{"formula": "MgSeO₃", "sg": "#15", "xc": "ML-DFT (r2SCAN)", "elastic stiffness C66 [GPa]": 41.6}
{"formula": "Ba₃Sb₂O₇", "sg": "#139", "xc": "ML-DFT (r2SCAN)", "imaginary part of the interband dielectric function at 3 eV": 0.474}
{"formula": "RhAu₂Bi₄", "sg": "#74", "xc": "ML-r2SCAN+rVV10", "volumetric mass density [g/cm3]": 12.4}
{"formula": "In₂AgI₃", "sg": "#58", "xc": "ML-r2SCAN+rVV10 shifted to the HSE06 gap", "static index of refraction (electronic only)": 2.66}